SrFeSi₂N₄ [#14], (010)-oriented surface; ML-r²SCAN; IP 2.99 eV
Cmcm CaAg(010) on P63mc GaN(11-20); ML-r2SCAN+rVV10 with HSE06 band edges (remark: this method failed a lab check); n-type barrier height 1.04 eV
BaZn3In2O7 [P63mc]; ML-r²SCAN; hole mass 3.5 m_0
R-3m CuAlO₂ (01-12) on top of R-3m RbNdSe₂ (10-14); ML-r2SCAN+rVV10 with HSE06 band edges (remark: 4f levels left out); valence-band offset (CuAlO₂ minus RbNdSe₂) -0.52 eV
GaAlSb₂ [#122], (001)-oriented surface, from the bulk band edges; ML-r²SCAN; IP 4.82 eV
amorphous silicon strontium magnesium lanthanum oxide (Si₀.₅Sr₀.₂₈Mg₀.₁₄La₀.₀₈O₁.₅₄); an ML model of a learned potential; ρ_mass 3.49 g/cm^3
Sc3Cu4Si2 [P-62m], (10-10) surface; ML-r²SCAN; specific surface energy 1.72 J/m2
CuGa₇As₆Mg₂ [#115]; ML-r²SCAN; ε_∞ (r2SCAN) 13.9